Properties predicted by machine learning

| formula | symmetry | method | formation energy per atom [eV per atom] |
|---|---|---|---|
| Ca5Cu2AgPdRh2 | Cmmm, #65 | ML-DFT-r2SCAN | -0.33 |
| Rb3AgGe4 | Pmmn | ML-DFT-r2SCAN | -0.25 |
| TlNi15CrSi7O32 | Cm, #8 | ML-r²SCAN+U+rVV10 | -1.95 |
| ZrSn3O8 (zirconium tin oxide) | P-3m1, #164 | ML-DFT-r2SCAN | -2.22 |
| Sr5Ta24O63(SbO3) | P1, #1 | ML-DFT-r2SCAN | -3.13 |
| NiHf15O32 (nickel hafnium oxide) | P1, #1 | ML-DFT-r2SCAN | -3.59 |
| Sr2Ir2CuSi3 (strontium iridium copper silicide) | Amm2, #38 | ML-DFT-r2SCAN | -0.73 |
| YGe47Cu16 | I4/mmm, #139 | ML-DFT-r2SCAN | 0.09 |
| K3CuF6 | P1 | ML-DFT-r2SCAN | -2.54 |
| Nb5S8 (niobium sulfide) | P6_3/mmc, #194 | ML-DFT-r2SCAN | -1.31 |
| CsNa2Ta2S11 (cesium sodium tantalum sulfide) | R3m, #160 | ML-r²SCAN+rVV10 | -0.92 |
| Ta3Cd2RhO11 | C2221 | ML-DFT-r2SCAN | -2.38 |
| Ba3Ag4PS3F9 | P4mm, #99 | ML-HSE06+D3 | -2.35 |
| YBiSc2(AlO3)4 | P1, #1 | ML-HSEsol | -3.17 |
| NZP-type KZr2(AsO4)3 | - | ML-r²SCAN+rVV10 | -2.33 |
| Sc8MnCu2Sb4S6 | P3m1, #156 | ML-r²SCAN+D4 | -1.47 |